Surrogate-model predictions

Compound & Theory & Remark & Result \\
\hline
MgAg(111) deposited on OsAl$_2$(101) & estimated r2SCAN+rVV10 & this method failed a lab check: work of separation & work of interfacial separation 2.6 J/m² \\
Cu(111) deposited on WB(001) & estimated r2SCAN+rVV10 & - & work of interfacial separation 4 J/m² \\
BaNbO$_3$(100) deposited on LaNi$_2$(100) & estimated r2SCAN+rVV10 & - & work of interfacial separation 2 J/m² \\
Fm-3m PtIn2(110) on F-43m ZnTe(100) & estimated r2SCAN+rVV10 & this method failed a lab check: work of separation & work of interfacial separation 0.9 J/m² \\
CuPd(110) on N-ended Ti3AlN(111) (antiperovskite structure) & estimated r2SCAN+rVV10 & this method has passed no lab check, and failed one on pairs that react & work of separation (WoS) 3.1 J/m² \\
Fe$_3$Al(110) deposited on NdSF(001) & estimated r2SCAN+rVV10 & this method failed a lab check: work of separation & work of interfacial separation 1.7 J/m² \\
TiAl(101) deposited on MgMoN$_2$(0001) & estimated r2SCAN+rVV10 & this method failed a lab check: work of separation & work of interfacial separation 2.2 J/m² \\
P63/mmc BaNiO3(10-10) on P-3m1 Ba3MgNb2O9(0001) & estimated r2SCAN+rVV10 & - & work of interfacial separation 1.6 J/m² \\